ML estimates for known or invented materials

We ran ML-HSE06 on a learned potential's paths on Al_i migration in ordered Ga0.25Al0.75As (P-43m) (ion charge: 3, path: the easiest) and found that its migration barrier is 1.21 eV.

We ran ML-r²SCAN+rVV10 with HSE06 band edges on the orthorhombic CaCl2 (110)/orthorhombic ScAlO3 (100) interface and found that its valence offset (film less substrate) is 0.20 eV.

We ran ML-r²SCAN+rVV10 with HSE06 band edges on L12 VRh3 (111) on orthorhombic Si2N2O (110) (remark: this method failed a lab check) and found that its electron barrier is 3.99 eV.

We ran ML-HSE06+SOC on an InAs0.375P0.625/In0.25Al0.75As heterostructure, (110) orientation, at the in-plane lattice constant of GaSb (remark: this method failed a lab check) and found that its hole barrier from the first layer into the second is -0.02 eV.

We ran ML-r2SCAN meta-GGA on amorphous 85.1ZnO–14.9Ga2O3 (mol%) (remark: a learned potential made the glass) and found that its static dielectric constant is 12.0.

When a NaSbO3/LaAl0.75Y0.25O3 heterostructure, (001) orientation, at the in-plane lattice constant of BiGaO3 is calculated with an ML model of a dielectric-dependent hybrid+SOC (remark: this method failed a lab check), the hole barrier from the first layer into the second is -0.81 eV.

We ran ML-r²SCAN+rVV10 on CaH3SBr3 (Cm) and found that its formation energy is -1.01 eV per atom.

When a neutral O vacancy in Si3Sn4GeO16 (P-1) (O-rich) is calculated with ML-r2SCAN meta-GGA, the formation energy is 4.43 eV.

When the (Co_Rh + Rh_Co) defect complex in CoRh7 (Im-3m) (charge: 0) is calculated with ML-r2SCAN meta-GGA, the energy to exchange two nearby atoms is -0.03 eV.

We ran ML-r2SCAN meta-GGA on the (114) surface of MgSr2Ge3Sb2As4 (I-42d) and found that its surface energy is 0.53 J/m².

We ran ML-r²SCAN with HSE06 band edges on the AlGaAs2 (001)/Zr3Cu4Si2 interface (remark: this method failed a lab check) and found that its electron barrier is 0.81 eV.

When the fcc Rh (100)/spinel MgSc2S4 (100) interface is calculated with ML-r²SCAN+rVV10 (remark: this method failed a lab check), the work of separation is 2.27 J/m².

When C6H8IN3O2 (Cmc2_1) is calculated with ML-r²SCAN+rVV10, the electron effective mass is 6.1 electron masses.

When P-3m1 MgBe2N2(10-11) on I-42d CuInSe2(110) is calculated with ML-r²SCAN+rVV10 with HSE06 band edges, the valence offset (film less substrate) is -0.41 eV.

We ran ML-r²SCAN with HSE06 band edges on a fluorine dopant on a phosphorus site in Fe2MoP12 (Pbcn) (remark: further charges may be stable) and found that its transition level above valence band (0/-1) is 0.61 eV.

We ran an ML model of a learned potential on amorphous silicon tantalum titanium oxynitride (Ta/(Si+Ta+Ti) = 0.05, Ti/(Si+Ta+Ti) = 0.04, N/(N+O) = 0.06) and found that its density is 2.52 g/cm³.

We ran ML-r2SCAN meta-GGA on crystalline Au3HfC4 on amorphous HfO2 with 7 O/nm² between them (remark: a learned potential made the glass; this method failed a lab check) and found that its effective work function is 4.59 eV.

When Co2MnLa2Ca4S10 (C2/m) is calculated with ML-HSE06 hybrid DFT, the estimated band gap is 1.94 eV.

We ran ML-r2SCAN meta-GGA on Y4Cr2Fe3Si3Ru2 (Amm2) and found that its bulk modulus is 109 GPa.

When yttrium dissolved at low concentration in fcc Rh is calculated with ML-r2SCAN meta-GGA, the heat of solution from its element is -1.12 eV.

We ran ML-r²SCAN+rVV10 on GeSb2S4 (R-3m) and found that its shear modulus is 24.9 GPa.

We ran ML-r²SCAN with HSE06 band edges on the β-Ga2O3 (100)/ScAg interface (remark: this method failed a lab check) and found that its electron barrier is 0.02 eV.

We ran ML-r2SCAN meta-GGA on Lu2YO4F (C2/c) and found that its electron effective mass is 0.58 electron masses.

When Ga18In2ZnAl4Mg2 (P-4m2) is calculated with ML-r²SCAN+rVV10, the bulk modulus is 64 GPa.